Estimates from a network trained on simulations for possibly hypothetical materials (not simulated directly)

Calculations on Zr2Ga3Si14O3 (space group P213) with ML-DFT-r2SCAN yield a mean linear thermal expansion at 300 K of 6 ppm/K.
With ML-DFT-r2SCAN, we obtain for TbRhTe (space group F-43m) a hole mass of 0.25 m_e.
Calculations on neutral V$_{\mathrm{Sr}}$ in Sr$_7$Li$_{14}$Nb$_5$Ir$_8$ (space group P$\bar{3}$m1, No. 164) (Sr-rich) with ML-DFT-r2SCAN yield a formation energy of 1.3 eV.
With ML-DFT-r2SCAN, we obtain for a (10$\bar{1}$0)-oriented surface of zinc monoxide (space group P6$_3$mc, No. 186) an ionization energy of 5.8 eV.
Calculations on CsGaCuF$_{10}$ (space group P$\bar{1}$, No. 2) with ML-DFT-r2SCAN yield a shear modulus of 9 GPa.
With ML-DFT-r2SCAN, we obtain for amorphous Fe$_{60}$B$_{40}$ (remark: a learned potential made the glass) a density of 6.9 g/cm³.
Calculations on Ta4FeP3 (space group I4/mcm) with ML-DFT-r2SCAN yield a predicted band gap of 0.0 eV.
With ML-r2SCAN+rVV10, we obtain for C$_{12}$H$_{10}$Cd$_3$N$_{36}$S$_2$ (space group P$\bar{1}$, No. 2) a mean electron effective mass of 9 m_e.
Calculations on EuRu$_2$CP (space group Cmcm, No. 63) with ML-DFT-r2SCAN (remark: without LO-TO splitting) yield a highest zone-center phonon frequency of 820 cm-1.
Calculations on a (100)-oriented surface of Ni$_8$Zn$_2$N$_3$ (space group Cmmm, No. 65) with ML-RPBE yield an adsorption energy of H by RPBE of -0.4 eV.
With ML-HSE06 + SOC, we obtain for the interface of Al$_x$Ga$_{1-x}$P (x = 0.25) with In$_x$Al$_{1-x}$P (x = 0.75), pseudomorphic on GaAs(110) (remark: this method failed a lab check) an electron barrier from the first layer into the second of 0.0 eV.
With ML-DFT-r2SCAN, we obtain for Ti3Au4 (space group Immm) a predicted band gap of 0.0 eV.
Calculations on amorphous (Ta$_2$O$_5$)$_{0.438}$(B$_2$O$_3$)$_{0.215}$(SiO$_2$)$_{0.347}$ with ML-r2SCAN+rVV10 (remark: a learned potential made the glass) yield a density of 5.2 g/cm³.
With ML-HSE06 with spin-orbit coupling, we obtain for Rb$_2$PbSnSb$_2$ (space group P3m1, No. 156) a predicted band gap of 0.3 eV.
With ML-DFT-r2SCAN, we obtain for a-Al$_2$O$_3$ covered by W$_3$Ca (remark: a learned potential made the glass; this method failed a lab check) an effective work function of 3.3 eV.
Calculations on Pm-3m RuAl(100) on F-43m GaAs(110) with ML-r2SCAN+rVV10 (remark: this method failed a lab check) yield a work of separation of 3.8 J/m².